Surrogate-model predictions

According to estimated r²SCAN, vacancy-mediated oxygen diffusion on the titanium sublattice in rock-salt NTi has a migration barrier of 4.09 eV. At the ML-estimated HSE06 level, Hf migration by the interstitial mechanism in GaSb (F-43m) (zinc-blende, charge +2) shows a migration barrier of 1.5 eV. According to ML-predicted HSE06, Si on O's site next to Y on Hf's site in monoclinic HfO2 (P21/c) has an E<sub>bind</sub> (positive if bound) for Si<sub>O</sub><sup>+6</sup> + Y<sub>Hf</sub><sup>-1</sup> → (Si<sub>O</sub>-Y<sub>Hf</sub>)<sup>+5</sup> of 1.67 eV. At the ML-estimated r²SCAN level, Mn<sub>i</sub> migration in zinc-blende AsB (q = +2) shows a migration barrier of 1.82 eV.